Machine-learning estimates for real and hypothetical materials (not calculations).

[ML-DFT (r2SCAN)] monoclinic V5Se4 (space group C2/m), neutral missing Se atom, Se-rich conditions: change in net magnetic moment = 0.01 Bohr magnetons
[ML-r²SCAN+rVV10] orthorhombic Sr8As2P3 (space group Cmmm): resistivity × MFP, worst axis = 156 ×10⁻¹⁶ Ω m²